## SrAg₂SiO₂S₂ [C2]
ML-r2SCAN meta-GGA results
remark: without LO-TO splitting
top optical phonon: 903 cm-1

## ErPtSe [P6̄2m]
ML-r2SCAN meta-GGA results
remark: without LO-TO splitting
top optical phonon: 197 cm-1

## Na₂La₄Al₂Sb₂O₁₅ [C2/c]
ML-r2SCAN meta-GGA results
remark: without LO-TO splitting
top optical phonon: 799 cm-1

## pentatantalum trisilicide [I4/mcm]
ML-r2SCAN meta-GGA results
remark: without LO-TO splitting
top optical phonon: 465 cm-1

## LiNd₂RuO₆ [P2₁/c]
ML-r2SCAN meta-GGA results
remark: without LO-TO splitting
top optical phonon: 686 cm-1

## Al₂Ga₂Ge₃ [P6̄m2]
ML-r2SCAN meta-GGA results
remark: without LO-TO splitting
top optical phonon: 308 cm-1

## cadmium diarsenide [P4₃2₁2]
ML-r²SCAN+rVV10 results
remark: without LO-TO splitting
top optical phonon: 273 cm-1

## chromium potassium sulfate [P3̄]
ML-r²SCAN+U results
remark: without LO-TO splitting
top optical phonon: 1277 cm-1

## Ga₆Sb₄Te₅S₁₀ [R3c]
ML-r2SCAN meta-GGA results
remark: without LO-TO splitting
top optical phonon: 365 cm-1

## CuTi(SO₄)₂ [C2/m]
ML-r2SCAN meta-GGA results
remark: without LO-TO splitting
top optical phonon: 1251 cm-1

## MgInCr2O6 [P1]
ML-r²SCAN+U results
remark: without LO-TO splitting
top optical phonon: 660 cm-1

## NiFe2SnSe6 [Imma]
ML-r²SCAN+U results
remark: without LO-TO splitting
top optical phonon: 271 cm-1

## Ag₃NbSe₂Te₂ [Cmm2]
ML-r²SCAN+rVV10 results
remark: without LO-TO splitting
top optical phonon: 273 cm-1

## CaNpCd2SiO8 [R3]
ML-r2SCAN meta-GGA results
remark: without LO-TO splitting
top optical phonon: 863 cm-1

## AgGaSi₂As₄ [I4̄]
ML-r2SCAN meta-GGA results
remark: without LO-TO splitting
top optical phonon: 391 cm-1

## Sr2ZnTe2SeO12 [P-1]
ML-r²SCAN+rVV10 results
remark: without LO-TO splitting
top optical phonon: 844 cm-1

## Cr₄O₅F₂ [P1]
ML-r²SCAN+U+rVV10 results
remark: without LO-TO splitting
top optical phonon: 714 cm-1

## Ca3La3AlZn4Ga [P21/m]
ML-r2SCAN meta-GGA results
remark: without LO-TO splitting
top optical phonon: 234 cm-1

## ZnAc₃InGa₄TiO₁₅ [P2₁]
ML-r2SCAN meta-GGA results
remark: without LO-TO splitting
top optical phonon: 769 cm-1

## Ba₃Ta₂O₈ [R3̄m]
ML-r²SCANh results
remark: without LO-TO splitting
top optical phonon: 881 cm-1

## nickel tungstate [P2₁/c]
ML-r2SCAN meta-GGA results
remark: without LO-TO splitting
top optical phonon: 899 cm-1

## strontium hexafluorotitanate [P2/c]
ML-r2SCAN meta-GGA results
remark: without LO-TO splitting
top optical phonon: 660 cm-1

## CaTa₂Si₂ [P3̄m1]
ML-r2SCAN meta-GGA results
remark: without LO-TO splitting
top optical phonon: 378 cm-1

## CoAl₃ [Pnma]
ML-r2SCAN meta-GGA results
remark: without LO-TO splitting
top optical phonon: 441 cm-1